Surrogate-model predictions

According to ML-predicted HSE06, vanadium at an interstitial site next to carbon at the nitrogen position in β-Si3N4 has a binding energy E_b (C_N (q = 0) + vanadium_i (q = +2) ⇌ (C_N-vanadium_i) (q = +2), positive means attraction) of 0.89 eV. According to ML-predicted HSE06, the V_O-V_O complex in monoclinic ZrO2 (P21/c) has an association energy for v_O(0) + v_O(+1) → v_O–v_O(+1) of 0.2 eV. According to ML-predicted HSE06, Cl on O's site next to Sr on Al's site in theta-Al2O3 has a charge-conserving binding energy for Cl_O(+1) + Sr_Al(-1) → Cl_O–Sr_Al(0) of 1.09 eV. At the estimated HSE06 level, zirconium substituting for calcium paired with a missing fluorine atom in fluorite CaF2 shows a binding energy (positive if they attract) (Zr_Ca(+2) + v_F(+1) → Zr_Ca–v_F(+3)) of -0.92 eV. At the estimated HSE06 level, the As_In-Cd_In pair in zinc-blende InP (F-43m) shows a pair binding energy for a Fermi level at the conduction band's bottom of 0.1 eV. At the ML-estimated HSE06 level, the C_Al-Sn_Al pair in wurtzite AlN shows a binding energy with the Fermi level at the valence band's top of -0.39 eV. According to ML-predicted HSE06, In on Si's site next to interstitial H in HfSiO4 (I41/amd) has an energy gain upon In_Si(-1) + H_i(-1) → In_Si–H_i(-2) of 0.05 eV. At the surrogate HSE06 level, Y on the Zr sublattice in the first coordination shell of the Be interstitial in HfZrO4 (Pc) (an ordered alloy) shows a neutral complex dissociation energy of 3.64 eV. At the ML-estimated HSE06 level, sulfur replacing an oxygen atom paired with antimony replacing a gallium atom in β-Ga2O3 shows a binding energy of the complex formed via S_O(+2) + Sb_Ga(+2) → S_O–Sb_Ga(+4) of -1.22 eV. At the estimated HSE06 level, Cd on Hf's site next to F on O's site in monoclinic HfO2 shows a binding energy, neutral complex from neutral partners of 5.16 eV. According to estimated HSE06, the N_O-Sb_Ga complex in crystalline InGaZnO4, with Ga and Zn ordered in rows has a binding energy (positive if they attract) (N_O(+5) + Sb_Ga(+2) → N_O–Sb_Ga(+7)) of -2.72 eV. According to ML-estimated HSE06, a Cl_O substitution next to a missing Sn atom in tetragonal SnO has a neutral complex dissociation energy of 1.94 eV. According to estimated HSE06, a complex of an extra Ge atom between lattice sites and the Cl_i defect at nearest-neighbour separation in germanium has a stabilization energy of the pair in Cl_i(0) + Ge_i(0) → Cl_i–Ge_i(0) of 1.01 eV. According to estimated HSE06, oxygen in place of one carbon atom paired with titanium at a carbon site in 4H-SiC has a neutral-state association energy of 1.31 eV. At the ML-predicted HSE06 level, the nearest-neighbour pair of an extra Cl atom between lattice sites and the Cu_Ga substitutional defect in zinc-blende GaAs shows a binding energy for Cu_Ga(-2) + Cl_i(+1) → Cu_Ga–Cl_i(-1) of 1.13 eV. At the ML-HSE06 level, calcium at a gallium site next to a W_Ga substitution in α-GaN shows a reaction energy gain for Ca_Ga(-1) + W_Ga(+3) → Ca_Ga–W_Ga(+2) of 1.59 eV. At the ML-predicted HSE06 level, an empty Ge lattice site adjacent to an interstitial Na atom in rutile GeO2 (P42/mnm) shows a fixed-charge binding energy for v_Ge(-4) + Na_i(+1) → v_Ge–Na_i(-3) of 3.54 eV. At the estimated HSE06 level, Ag on B's site next to Ge on B's site in BN (F-43m) shows a binding energy of the 0 complex of 0.77 eV. According to surrogate HSE06, Hf substituting for Zn directly beside the Li-on-Zn substitution in wurtzite ZnO (P63mc) has a neutral complex dissociation energy of 3.51 eV. At the ML-predicted HSE06 level, carbon at an oxygen site next to a beryllium interstitial in bixbyite In2O3 shows a binding energy with the Fermi level at the host's own trapped hole's level of -3.1 eV. According to ML-HSE06, the C_i-Cu_i pair in alpha-quartz SiO2 (P3221) has a complex binding energy, C_i(-1) + Cu_i(+1) → C_i–Cu_i(0) of 3.03 eV. According to estimated HSE06, interstitial Li directly beside substitutional La on the Sc site in cubic Sc2O3 has a binding energy (positive if they attract) (La_Sc(0) + Li_i(-1) → La_Sc–Li_i(-1)) of 0.51 eV. According to ML-HSE06, substitutional germanium on the silicon sublattice next to a chlorine interstitial in silicon has a binding energy for Ge_Si(0) + Cl_i(0) → Ge_Si–Cl_i(0) of -0.05 eV. According to ML-HSE06, the Sn_La-Zr_La pair in hexagonal La2O3 has a binding energy (Fermi level at mid-gap) of 0.28 eV. According to ML-predicted HSE06, Hf substituting for Be next to W substituting for Be in wurtzite BeO has a neutral complex dissociation energy of 2.08 eV. At the ML-estimated HSE06 level, Zn on Si's site next to Zn on Si's site in SiGe, ordered as zinc blende (the real alloy is random) shows a defect-pair binding energy for Zn_Si(-1) + Zn_Si(-1) → Zn_Si–Zn_Si(-2) of 0.05 eV. At the estimated HSE06 level, the nearest-neighbour pair of substitutional Sc on the W site and the Cl_S substitutional defect in bulk 2H-WS2 shows a binding energy (positive if they attract) (between neutral defects) of 2.23 eV. At the ML-HSE06 level, the V_Mg-V_O pair in MgO (Fm-3m) shows a Fermi-level-dependent binding energy at mid-gap of 1.81 eV. At the ML-predicted HSE06 level, a complex of Cd substituting for Sn and substitutional N on the O sublattice in rutile SnO2 shows a fixed-charge binding energy (q = +4) of 3.55 eV. According to ML-HSE06, a copper interstitial beside hafnium substituting for strontium in tetragonal SrTiO3 (I4/mcm) has a binding energy (positive if they attract) (Hf_Sr(+2) + Cu_i(+2) → Hf_Sr–Cu_i(+4)) of 0.18 eV. At the ML-estimated HSE06 level, a complex of interstitial Co and Hf on the Zr sublattice at nearest-neighbour separation in zircon-type ZrSiO4 shows a binding energy with pair and constituents neutral of 0.26 eV. At the ML-predicted HSE06 level, a Hf_Ga substitution paired with interstitial hydrogen in cubic GaSb shows a Fermi-level-dependent binding energy at the valence band's top of -0.08 eV.